amorphous Si72Ba23Al5 oxynitride with 16% N by ML-r2SCAN+rVV10 (remark: a learned potential made the glass) → gravimetric density 3.36 g/cm3
N<sub>4</sub>Ti<sub>6</sub>Zn (P6<sub>3</sub>/mmc, no. 194), (10-10)-oriented surface by ML-GGA-PBEsol → γ<sub>surf</sub> 2.06 J m⁻²